# Values estimated by a neural network for real and hypothetical materials (not calculations)

NbAlCaO5 (P-31m) | ML-r2SCAN+U | conduction-band effective mass: 1.8 m_0
SrNi(PO4)2 (C2/m) | ML-r2SCAN+U | conduction-band effective mass: 2.6 m_0
Mn2TeSe (Pca21) | ML-r2SCAN meta-GGA | conduction-band effective mass: 2.7 m_0
Na8Sb2Pb3Se5 (Immm) | ML-r2SCAN+rVV10 | conduction-band effective mass: 0.23 m_0
PbSrFr2Br6 (P4/mmm) | ML-r2SCAN+rVV10 | conduction-band effective mass: 0.3 m_0
SnLu2O4 (P2/c), carriers: electrons | ML-HSE06 with spin-orbit coupling where it matters | conduction-band effective mass: 0.7 m_0
Rb2Nb6Br11Cl15 (Fmm2) | ML-r2SCAN+rVV10 | conduction-band effective mass: 6 m_0
C28H26Cl6N4Pd (P-1) | ML-r2SCAN+rVV10 | conduction-band effective mass: 8 m_0
Co2Ta3Sb3O18 (Pmm2) | ML-r2SCAN meta-GGA | conduction-band effective mass: 7 m_0
Al2SrSi3S10 (P4/mcc) | ML-r2SCAN meta-GGA | conduction-band effective mass: 0.9 m_0
PaO2I (Cmcm) | ML-r2SCAN+rVV10 | conduction-band effective mass: 18 m_0
C30H44N2O4 (P-1) | ML-r2SCAN+rVV10 | conduction-band effective mass: 8 m_0
Cd2KRb2Cl7 (I4/mmm) | ML-r2SCAN+rVV10 | conduction-band effective mass: 0.5 m_0
NaInN4H8 (P4/n) | ML-r2SCAN+rVV10 | conduction-band effective mass: 0.4 m_0
CrNa3N3 (Cmc21) | ML-HSE06 with spin-orbit coupling where it matters, over all directions | conduction-band effective mass: 1.4 m_0
Mo3Na2Te3O16 (C2) | ML-r2SCAN meta-GGA | conduction-band effective mass: 5 m_0
Rb2Zr(P2O4)3·2H2O (C2/c) | ML-r2SCAN+rVV10 | conduction-band effective mass: 9 m_0
AmPuBr2O2 (P4/nmm) | ML-r2SCAN+U | conduction-band effective mass: 6 m_0
Ba3CaPa2P6 (Cc) | ML-r2SCAN+rVV10 | conduction-band effective mass: 0.8 m_0
TlSmF4 (Pnma) | ML-r2SCAN meta-GGA | conduction-band effective mass: 0.8 m_0
Ti3Y2O7S2 (Cmc21) | ML-r2SCAN meta-GGA | conduction-band effective mass: 1.9 m_0
P4S5 (P21) | ML-r2SCAN+rVV10 | conduction-band effective mass: 1.5 m_0
Cr3Y2SbAsO14 (Cm) | ML-r2SCAN+U | conduction-band effective mass: 10 m_0
ULu2O6 (C2/c) | ML-r2SCAN meta-GGA | conduction-band effective mass: 14 m_0